Properties predicted by machine learning (not simulated directly).

| Crystal | Space group | Functional | Largest spin moment within a sphere [μB] |
|---|---|---|---|
| BiNi$_2$BV$_2$O$_{10}$ | P2$_1$/m, #11 | ML-r2SCAN+U | 1.70 |
| Ni$_4$NbIn | F$\bar{4}$3m, #216 | ML-DFT-r2SCAN | 0.31 |
| V$_4$TaMg$_2$Sr$_3$O$_{17}$ | C2, #5 | ML-r2SCAN+U | 0.63 |
| Li6Co2Ni | Immm | ML-DFT-r2SCAN | 1.76 |
| V4AuGaN2 | P-6m2 | ML-DFT-r2SCAN | 0.85 |
| Pd$_{18}$BiInMn$_4$ | Cccm, #66 | ML-DFT-r2SCAN | 4.22 |
| Pt$_4$Ni$_5$V$_4$ | I4/m, #87 | ML-DFT-r2SCAN | 0.63 |
| CuNaPO$_4$ | Cmce, #64 | ML-r2SCAN+U | 0.71 |
| Cr$_2$YGe$_2$ | I4/mmm, #139 | ML-DFT-r2SCAN | 3.11 |
| HfCoRuSn | F-43m | ML-DFT-r2SCAN | 1.43 |
| SrMnOSe | Pnma | ML-DFT-r2SCAN | 3.77 |
| NbGd$_3$O$_4$Se$_3$ | Pna2$_1$, #33 | ML-DFT-r2SCAN | 6.96 |